# Values estimated by a neural network for real and hypothetical materials

compound & symmetry & theory & vibrational contribution to the free energy at 298 K [meV atom⁻¹] \\
\hline
Na$_2$MgBe$_2$Zn$_3$Te$_3$Se$_4$ & C2/m & ML-r2SCAN+rVV10 & -26 \\